- Fe79Sn21 metallic glass: ML-r2SCAN+rVV10 (remark: a learned potential made the glass) material density 7.76 g/cm³
- Nb5Co intermetallic (Cmmm, No. 65): ML-DFT (r2SCAN) estimated band-gap energy 0.00 eV
- phenakite-type GaLiO4Si: ML-DFT (r2SCAN) CBM effective mass 0.51 m₀
- CoTc on top of HfSiO4, with 7 O/nm² at the interface: ML-DFT (r2SCAN) (remark: a learned potential made the glass; this method failed a lab check) Φm,eff 5.49 eV